Q: What does ML-r2SCAN with hybrid band edges give for amorphous Nb2O5 on 4H-SiC (remark: a learned potential made the glass; this method failed a lab check)?
A: The electron injection barrier is -0.19 eV.

Task: estimate the ML-r2SCAN with hybrid band edges result for a-Cr2Sr2O5 in contact with 4H-SiC (remark: a learned potential made the glass; this method failed a lab check).
Answer: electron injection barrier 0.10 eV

Task: estimate the ML-r2SCAN with hybrid band edges result for a-Y0.5La0.5O1.29N0.14 in contact with Ga2AsSb (remark: a learned potential made the glass; this method failed a lab check).
Answer: electron injection barrier 2.06 eV

Q: What does ML-r2SCAN with hybrid band edges give for a-LaLuO3 in contact with 4H-SiC (remark: a learned potential made the glass; this method failed a lab check)?
A: The electron injection barrier is 0.08 eV.